According to ML-r2SCAN+U, rhombohedral MgGePt₂S₆ [#146] has a bulk modulus B of 88 GPa.
At the ML-DFT-r2SCAN level, hexagonal Ca₄Y₂Pt₄Pb₇ intermetallic [#187] shows a bulk modulus B of 65 GPa.